Q: What does ML-DFT-HSE06 give for the lithium interstitial in Cd$_{5}$SeS$_{4}$ (#160) (remark: further charges may be stable)?
A: The transition level ε(+1/0) measured from the VBM is 1.72 eV.

Q: What does ML-DD-RSH-CAM give for Nb on Hf's site in Ca3HfZr2N6 (C2/m) (remark: further charges may be stable)?
A: The transition level ε(+1/0) measured from the VBM is 1.45 eV.

Q: What does ML-DD-RSH-CAM give for a selenium antisite on the cobalt site in CdCoSe$_{2}$ (#33) (remark: further charges may be stable)?
A: The transition level ε(+1/0) measured from the VBM is 0.85 eV.

Task: estimate the ML-r2SCAN+rVV10 with HSE06 band edges result for Pb on S's site in Pb3SeS2 (I4/mmm) (remark: further charges may be stable).
Answer: transition level ε(+1/0) measured from the VBM 0.38 eV

Q: What does ML-r2SCAN with HSE06 band edges give for Mg on Ca's site in CaMn2O5 (P-1) (remark: further charges may be stable)?
A: The transition level ε(+1/0) measured from the VBM is 0.64 eV.

Task: estimate the ML-DFT-HSE06 result for a lanthanum-for-mercury substitution in HgCd$_{2}$SeS$_{2}$ (#36) (remark: further charges may be stable).
Answer: transition level ε(+1/0) measured from the VBM 1.38 eV

Task: estimate the ML-DFT-HSE06 result for interstitial Se in CdBe3Se4 (P-43m) (remark: further charges may be stable).
Answer: transition level ε(+1/0) measured from the VBM 0.56 eV

Task: estimate the ML-r2SCAN with HSE06 band edges result for a chlorine-for-oxygen substitution in lithium metaborate (#122) (remark: further charges may be stable).
Answer: transition level ε(+1/0) measured from the VBM 6.98 eV

Q: What does ML-DFT-HSE06 give for a tellurium-for-arsenic substitution in BaMgAsF (#129) (remark: further charges may be stable)?
A: The transition level ε(+1/0) measured from the VBM is 2.20 eV.

Q: What does ML-r2SCAN with HSE06 band edges give for F on Se's site in SrLu2Se4 (Pnma) (remark: further charges may be stable)?
A: The transition level ε(+1/0) measured from the VBM is 2.19 eV.

Q: What does ML-DFT-HSE06 give for the lithium interstitial in BT4 (#59) (remark: further charges may be stable)?
A: The transition level ε(+1/0) measured from the VBM is 4.08 eV.

Task: estimate the ML-DD-RSH-CAM result for S on Y's site in Y3AlS6 (Cmc21) (remark: further charges may be stable).
Answer: transition level ε(+1/0) measured from the VBM 1.17 eV